* BaSr2PbCl8 (P2/m): ML-r2SCAN+rVV10 shifted to the HSE06 gap birefringence at long wavelengths 0.0157
* Sc$_3$SbO$_6$ (R-3): ML-r2SCAN+U shifted to the HSE06 gap birefringence at long wavelengths 0.029
* Li2ZrO2F (C2/m): ML-r2SCAN shifted to the HSE06 gap birefringence at long wavelengths 0.53
* Cs2EuI4 (I4/mmm): ML-r2SCAN+rVV10 shifted to the HSE06 gap birefringence at long wavelengths 0.0140
* Cs2TlCd2F7 (I4/mmm): ML-r2SCAN shifted to the HSE06 gap birefringence at long wavelengths 0.0024
* Bi$_3$SbO$_7$ (Cmcm): ML-r2SCAN shifted to the HSE06 gap birefringence at long wavelengths 0.037
* Na$_2$BiO$_2$Cl$_4$ (C2/m): ML-r2SCAN+rVV10 shifted to the HSE06 gap birefringence at long wavelengths 0.162
* NaFePuO$_6$ (Imm2): ML-r2SCAN shifted to the HSE06 gap birefringence at long wavelengths 0.30